melt-quenched amorphous C0.57B0.2N0.19Si0.04 (ρ = 3.049 g/cm³) / ML-r2SCAN (remark: a learned potential made the glass) / static dielectric constant: 11.2